Estimates, from a fitted model

For each compound: ML-estimated Debye temperature θ_D [K]; ML-estimated enthalpy of formation [eV/atom]; ML-estimated volume per atom [Å³ per atom]
AgEuSe = 200 -1.33 25.3
EuPd₁₃ = 260 -0.18 15.85
BaCo₂Ti₉ = 310 -0.11 18.02
RhTePb (P2₁/c) = 240 -0.37 23.1
ZrVMo₀.₉₅Ba₀.₀₅ = 290 -0.11 17.89
Bi₂O = 150 -0.56 23.1
Sr₃CuRu₂O₉ = 370 -2.04 12.48
Bi₂Sr(SeO₃)₄ = 240 -1.33 15.51
BaPb₂ = 140 -0.55 36.2
GdRh₃O₀.₂₇B₀.₇₃ = 310 -0.86 14.60
SrCo₁.₉Rh₀.₁As₂ (I4/mmm) = 270 -0.63 18.39
Li₀.₇₂Sr₀.₂₈Pb₃ = 120 -0.22 28.2
YCr₂SiN = 490 -0.82 13.89
Mg₂Mn = 390 0.03 18.88
TaP2Rh2 = 330 -0.79 13.92
Sr₂CuTe₀.₅₁W₀.₄₉O₆ = 390 -2.33 12.49
ZrAlCd2 (Fm-3m) = 330 -0.32 19.66
Mn₀.₉₃Co₀.₀₇B (Pnma) = 770 -0.41 8.61
CaAlRu2 (Fm-3m) = 320 -0.25 17.35
Li2La2.22Eu0.78Tl2N2.9 = 240 -0.89 19.06
EuNb6Te8 (P-1) = 210 -0.67 25.1
Mn3SiRh = 470 -0.35 13.37
K₂Cu₃Ge₄O₁₂ = 360 -1.68 13.79
SrCa₂Si₁₀ = 470 -0.27 19.57
YbNiGe = 250 -0.72 17.26
Fe0.92Cr2S3.6Se0.4 = 370 -0.73 17.76
YbMg6Ge6 = 320 -0.34 20.5
In₄O₃ = 270 -1.29 17.72
Mg₀.₇Co₀.₃Sb₂O₄ = 300 -1.79 14.99
ScPd₂In = 270 -0.87 17.22
GdMnB₁₄ = 890 -0.33 8.37
CaLu₂Se₄ = 220 -2.09 26.2